Surrogate-model predictions

Q: What does surrogate HSE06 give for the Co interstitial paired with a single Mg atom replacing Ge at nearest-neighbour distance in alpha-quartz GeO2 (P3121)?
A: The neutral binding energy is 5.92 eV.

Task: estimate the ML-estimated HSE06 result for Mo in place of one Ge atom beside B replacing a Ge atom in diamond-cubic Ge (Fd-3m).
Answer: binding energy of the pair in charge state +1 0.48 eV

Task: estimate the ML-HSE06 result for Zn on Mo's site next to interstitial C in bulk 2H-MoS2.
Answer: energy released by the reaction Zn_Mo(-2) + C_i(+1) → Zn_Mo–C_i(-1) 2.69 eV

Task: estimate the ML-HSE06 result for an empty Ga lattice site next to a single Ga vacancy in wurtzite GaN.
Answer: binding energy (positive if they attract) (v_Ga(+1) + v_Ga(+1) → v_Ga–v_Ga(+2)) 0.63 eV

Q: What does ML-HSE06 give for a nearest-neighbor pair of a F interstitial and a missing W atom in 2H-WS2?
A: The binding energy of the complex formed via v_W(0) + F_i(-1) + h⁺ → v_W–F_i(0) is 0.95 eV.

Q: What does estimated HSE06 give for a single Be atom replacing Si in the first coordination shell of a vacancy left by a missing O atom in ZrSiO4 (I41/amd)?
A: The binding energy in the neutral charge state is 6.99 eV.

Task: estimate the estimated HSE06 result for Ag on Al's site next to a vacancy of Al in w-AlN.
Answer: complex binding energy for total charge -4 -1.14 eV

Task: estimate the ML-estimated HSE06 result for Mg at an Al site next to an extra, interstitial Ni atom in α-Al2O3.
Answer: binding energy evaluated at the conduction band's bottom -0.04 eV

Task: estimate the estimated HSE06 result for lanthanum replacing a hafnium atom beside a boron atom occupying a hafnium site in monoclinic HfO2 (P21/c).
Answer: binding energy of the pair in charge state +1 1.91 eV

Task: estimate the ML-HSE06 result for the nearest-neighbour configuration of one Sn atom in place of a host Ga atom and Ca occupying one Ga site in β-Ga2O3 (C2/m).
Answer: binding energy (positive if they attract) (Fermi level at the conduction band's bottom) 0.42 eV

Q: What does ML-estimated HSE06 give for the Fe_In-Mg_In pair in zinc-blende InP?
A: The energy gain upon Fe_In(0) + Mg_In(-1) + h⁺ → Fe_In–Mg_In(0) is 0.22 eV.

Q: What does ML-predicted HSE06 give for S on O's site next to W on Y's site in cubic Y2O3 (Ia-3)?
A: The binding energy (positive if they attract) (between neutral defects) is 1 eV.

Q: What does ML-predicted HSE06 give for the Zr_In-Fe_i pair in InGaZnO4 (P2/m) (an ordered alloy)?
A: The binding energy of the pair in charge state +3 is -0.55 eV.

Task: estimate the ML-HSE06 result for the Mn_i defect paired with a single N interstitial at nearest-neighbour distance in zinc-blende GaP.
Answer: binding energy at E_F = the conduction band's bottom 0.79 eV

Q: What does ML-estimated HSE06 give for an interstitial C atom in the first coordination shell of the Li-on-Zn substitution in zinc-blende ZnSe?
A: The complex binding energy with E_F at mid-gap is 0.41 eV.

Q: What does surrogate HSE06 give for the Sb_Zn-Te_S pair in zinc-blende ZnS (F-43m)?
A: The binding energy (positive if they attract) (between neutral defects) is 0.29 eV.

Task: estimate the surrogate HSE06 result for a vacancy left by a missing O atom and Cd at a site normally held by Sc on neighbouring sites in bixbyite Sc2O3.
Answer: pair binding energy (Cd_Sc(-1) + v_O(0) → Cd_Sc–v_O(-1)) 0.88 eV

Task: estimate the surrogate HSE06 result for a complex of Zr replacing a Be atom and a V_Be vacancy in wurtzite BeO (P63mc).
Answer: binding energy (positive if they attract) (Fermi level at mid-gap) 3.13 eV

Task: estimate the surrogate HSE06 result for an extra Mn atom between lattice sites next to Al at a site normally held by Zr in baddeleyite (ZrO2).
Answer: reaction energy gain for Al_Zr(-1) + Mn_i(-1) → Al_Zr–Mn_i(-2) 0.31 eV

Q: What does surrogate HSE06 give for the Se_Si-N_i complex in SiGe, ordered as zinc blende (the real alloy is random)?
A: The charge-conserving binding energy for Se_Si(0) + N_i(-1) → Se_Si–N_i(-1) is 0.51 eV.

Task: estimate the ML-estimated HSE06 result for interstitial Cu beside a Ga atom occupying a Hf site in Hf0.5Zr0.5O2 in hafnia's polar orthorhombic form, with Hf and Zr in alternate (001) planes.
Answer: pair binding energy (Ga_Hf(0) + Cu_i(+2) → Ga_Hf–Cu_i(+2)) 0.93 eV

Task: estimate the ML-estimated HSE06 result for a F_As substitution next to a lithium interstitial in zinc-blende GaAs (F-43m).
Answer: binding energy (attraction positive) for F_As(+2) + Li_i(+1) → F_As–Li_i(+3) -0.39 eV

Task: estimate the estimated HSE06 result for a nearest-neighbor pair of a Mg_C substitution and In on the C site in 4H-SiC.
Answer: binding energy (positive if they attract) (In_C(+1) + Mg_C(+1) → In_C–Mg_C(+2)) 1.68 eV

Task: estimate the ML-HSE06 result for Al on Ga's site next to Sn on In's site in CuAu-I ordered InGaAs2 (P-4m2) (an ordered alloy).
Answer: binding energy for all-neutral constituents -0.02 eV